Values estimated by a neural network for real and hypothetical materials (not first-principles results):

Within ML-r²SCAN+rVV10 with HSE06 band edges, LiI(100)/AgGaO2(10-10) [P63/mmc] is found to have a valence band offset ΔE_v (positive if lower in AgGaO2) of 0.72 eV. Within ML-r²SCAN+rVV10 with HSE06 band edges, Na2Se(110)/Cs2HgO2(101) is found to have a valence band offset ΔE_v (positive if lower in Cs2HgO2) of 0.88 eV. P2/c GdTaO4(001) on Pnma GdAlO3(001) was studied in ML-r²SCAN+rVV10 with HSE06 band edges (remark: 4f levels left out), where its valence band offset ΔE_v (positive if lower in GdAlO3) equals -0.29 eV. RbHgF3(110)/YScO3(100) was studied in ML-r²SCAN+rVV10 with HSE06 band edges, where its valence band offset ΔE_v (positive if lower in YScO3) equals -0.50 eV. AlSb(110)/CuInSe2(101) was studied in ML-r²SCAN+rVV10 with HSE06 band edges, where its valence band offset ΔE_v (positive if lower in CuInSe2) equals 0.30 eV. Within ML-r²SCAN+rVV10 with HSE06 band edges, F-43m BeTe(111)A on P3121 GaPO4(0001), fit 2 is found to have a valence band offset ΔE_v (positive if lower in GaPO4) of 3.79 eV. Within ML-r²SCAN+rVV10 with HSE06 band edges, InAs(110)/RuSi(110) is found to have a valence band offset ΔE_v (positive if lower in RuSi) of -0.66 eV. Within ML-r²SCAN+rVV10 with HSE06 band edges, KHoS2(10-14)/CuInS2(110) (remark: 4f levels left out) is found to have a valence band offset ΔE_v (positive if lower in CuInS2) of -1.00 eV.